crystal & space group & system & theory & remark & result \\
\hline
Zr13Ti2V4S4N3 & No. 25 & - & ML-r²SCAN & - & predicted band gap Eg 0.00 eV \\
monolayer α-In2Se3 (octahedral In down) on Pd(111) & - & - & ML-r2SCAN+rVV10 & - & energy per unit area to separate the interface into unrelaxed slabs 1.64 J/m2 \\
junction between InP and In0.25Al0.75As0.875Sb0.125 grown on InP(001) & - & - & ML-HSE06 + SOC & this method failed a lab check & valence band lineup (InP measured from In0.25Al0.75As0.875Sb0.125) -0.27 eV \\
amorphous As32S25Si13Sb21Se9 & - & - & an ML model of a learned potential & - & volumetric mass density 3.92 g/cc \\
C16H13NO3 & P-1 & - & ML-r2SCAN and r2SCAN+rVV10 & - & static dielectric constant κ 4.10 \\
Tl2Hg3Te4 & No. 15 & (001) slab & ML-r²SCAN & - & ionization energy 4.92 eV \\
amorphous Hf0.86La0.14O1.93 & - & - & ML-r²SCAN & a learned potential made the glass & total dielectric constant (electronic + ionic) 20.0 \\
La2Sr3Pd2 & No. 12 & (31-2) slab & ML-r²SCAN & - & surface energy per unit area 0.53 J/m2 \\
Sr2Fe2SiO7 & No. 4 & - & ML-r²SCAN & - & static dielectric constant κ 10.4 \\
BiIn2AlSe6 & C2/c & - & ML-r2SCAN+rVV10 & - & hole effective mass 1.41 m_e \\
La3TaAl3Si2 & No. 189 & - & ML-r²SCAN & - & free-carrier plasma frequency 2.11 eV \\
GaAs with an amorphous HoO0.91N0.39 overlayer & - & - & ML-r2SCAN with hybrid band edges & a learned potential made the glass; this method failed a lab check; 4f levels left out & conduction band lineup (Ho1O0.91N0.39 measured from GaAs) 1.20 eV \\
YCl2Si2 & No. 164 & (0001) slab & ML-r²SCAN & - & E_vac − EF 4.35 eV \\
Y8IrIn3 & No. 186 & (11-20) slab & ML-r2SCAN+rVV10 & - & surface energy per unit area 1.29 J/m2 \\
Li2NiP2S6 & P312 & - & ML-r²SCAN & without LO-TO splitting & maximum zone-center phonon frequency (no LO-TO splitting) 593 cm^-1 \\
CuPd(110) on Sc2Si2O7(110) (thortveitite structure) & - & - & ML-r2SCAN+rVV10 & this method failed a lab check & interfacial cleavage energy 0.90 J/m2 \\